{"compound": "monolayer PdSe2 on NbS2", "method": "ML-r2SCAN+rVV10 with HSE06 band edges", "remark": "this method failed a lab check", "ΦBn [eV]": 1.81}
{"compound": "1L-ZrNCl contacted by Fe(100)", "method": "ML-r2SCAN+rVV10 with HSE06 band edges", "remark": "this method failed a lab check", "ΦBn [eV]": -0.09}